Formula; Method; Remark; Result
YNbO4(22-1)/InSe(0001) (P63/mmc) heterointerface; ML-r2SCAN+rVV10 with HSE06 band edges; -; VBO (YNbO4 − InSe) -2.4 eV
Ba2NF(0001)/TiO2(101) (P42/mnm) heterointerface, lattice match 2; ML-r2SCAN+rVV10 with HSE06 band edges; -; VBO (Ba2NF − TiO2) 2.6 eV
Ca4P2O(001)/BaO2(001) heterointerface; ML-r2SCAN+rVV10 with HSE06 band edges; -; VBO (Ca4P2O − BaO2) 2.2 eV
Ca2AsI(0001)/ScAlN2(110) [wurtzite (10-10)] heterointerface; ML-r2SCAN+rVV10 with HSE06 band edges; -; VBO (Ca2AsI − ScAlN2) 0.0 eV
bixbyite-type Pr2O3(110)/Ge(110) heterointerface, lattice match 2; ML-r2SCAN+rVV10 with HSE06 band edges; 4f levels left out; VBO (Pr2O3 − Ge) -3.6 eV
SiSe2(110)/CrSBr(001) heterointerface; ML-r2SCAN+rVV10 with HSE06 band edges; -; VBO (SiSe2 − CrSBr) 0.6 eV
BiOBr(001)/SrS(100) heterointerface; ML-r2SCAN+rVV10 with HSE06 band edges; -; VBO (BiOBr − SrS) -2.4 eV
I-42d AgGaTe2(110) on Pm-3m BaSnO3(110); ML-r2SCAN+rVV10 with HSE06 band edges; -; VBO (AgGaTe2 − BaSnO3) 2.8 eV
MgAl2Se4(0001)/PbBrF(001) heterointerface; ML-r2SCAN+rVV10 with HSE06 band edges; -; VBO (MgAl2Se4 − PbBrF) 2.3 eV
Sc2S3(001)/SiB3(010) heterointerface; ML-r2SCAN+rVV10 with HSE06 band edges; -; VBO (Sc2S3 − SiB3) -0.3 eV
Lu2Ti2O7(100)/MnF2(100) heterointerface, lattice match 2; ML-r2SCAN+rVV10 with HSE06 band edges; -; VBO (Lu2Ti2O7 − MnF2) -0.5 eV
NaCl(110)/BaAgP(10-10) heterointerface; ML-r2SCAN+rVV10 with HSE06 band edges; -; VBO (NaCl − BaAgP) -4.8 eV